Estimates for ideal, clean interfaces

orthorhombic CoB(001)/trigonal MgBe₂N₂(0001)
functional: surrogate r²SCAN+rVV10
remark: this method failed a lab check: work of separation
interfacial work of separation: 2.49 J/m^2

Ta(110) on a SnO(001) (litharge structure) substrate
functional: surrogate r²SCAN+rVV10
remark: this method failed a lab check: a work of adhesion's change between two substrates
interfacial work of separation: 1.62 J/m^2

cubic Ge(110)/cubic HfO₂(110)
functional: surrogate r²SCAN+rVV10
interfacial work of separation: 0.97 J/m^2

cubic TmMg(110)/cubic ScSe(100)
functional: surrogate r²SCAN+rVV10
interfacial work of separation: 1.48 J/m^2

rhombohedral LaAlO₃(10-14)/cubic Y₂O₃(110)
functional: surrogate r²SCAN+rVV10
interfacial work of separation: 1.7 J/m^2

V(110) on a Hf-ended HfB₂(0001) (aluminium diboride structure) substrate
functional: surrogate r²SCAN+rVV10
remark: this method has passed no lab check, and failed one on pairs that react
interfacial work of separation: 4.74 J/m^2

cubic TaRuSb(110)/tetragonal Ca₄P₂O(001)
functional: surrogate r²SCAN+rVV10
interfacial work of separation: 1.35 J/m^2

cubic ZrRh₃(110)/W(110) [Im-3m]
functional: surrogate r²SCAN+rVV10
interfacial work of separation: 5.39 J/m^2

hexagonal Ta₂AlC(0001)/orthorhombic LaGaO₃(001)
functional: surrogate r²SCAN+rVV10
remark: this method failed a lab check: work of separation
interfacial work of separation: 2.9 J/m^2

C2/m Ni3Sn4(001) on P4/nmm SrTiN2(001)
functional: surrogate r²SCAN+rVV10
remark: this method failed a lab check: work of separation
interfacial work of separation: 0.9 J/m^2

P21/c Pd7Se2(10-1) on C2221 Y3TaO7(010)
functional: surrogate r²SCAN+rVV10
remark: this method failed a lab check: work of separation
interfacial work of separation: 1.09 J/m^2

Pb(001) on a LiAlO₂(100) (γ-LiAlO2 structure) substrate
functional: surrogate r²SCAN+rVV10
remark: this method failed a lab check: a work of adhesion's change between two substrates
interfacial work of separation: 0.32 J/m^2

orthorhombic Cu₃Sn(100)/cubic ScPt₃(111)
functional: surrogate r²SCAN+rVV10
interfacial work of separation: 3.5 J/m^2

Zn(0001) on a C(0001) (graphite structure) substrate
functional: surrogate r²SCAN+rVV10
remark: this method failed its lab check
interfacial work of separation: 0.31 J/m^2

hexagonal Ti₅Si₃(0001)/monoclinic Ir₄Si₅(10-1)
functional: surrogate r²SCAN+rVV10
interfacial work of separation: 3.59 J/m^2

W(110) [Im-3m]/tetragonal NbTe₄(110)
functional: surrogate r²SCAN+rVV10
interfacial work of separation: 2.19 J/m^2

Fm-3m Co2MnGa(100) on Im-3m Ta(100)
functional: surrogate r²SCAN+rVV10
interfacial work of separation: 4.99 J/m^2

Pmn21 Cu2ZnSiS4(010) on P4/nmm AgLaOS(001)
functional: surrogate r²SCAN+rVV10
interfacial work of separation: 0.72 J/m^2

cubic ScAs(100)/orthorhombic Y₄C₅(010)
functional: surrogate r²SCAN+rVV10
interfacial work of separation: 1.51 J/m^2

orthorhombic Cu₂ZnSiS₄(110)/tetragonal YPO₄(110)
functional: surrogate r²SCAN+rVV10
interfacial work of separation: 0.67 J/m^2

tetragonal TaRu(101)/tetragonal Ta₅Si₃(110)
functional: surrogate r²SCAN+rVV10
interfacial work of separation: 4.51 J/m^2

hexagonal CdS(0001)B/rhombohedral Ba₂NF(01-12)
functional: surrogate r²SCAN+rVV10
interfacial work of separation: 1.5 J/m^2

Fm-3m CoO(100) on Pm-3m BaSnO3(100)
functional: surrogate r²SCAN+rVV10
interfacial work of separation: 2.55 J/m^2

P6/mmm LaZn5(11-21) on I-43d Cu15Si4(100)
functional: surrogate r²SCAN+rVV10
interfacial work of separation: 2.77 J/m^2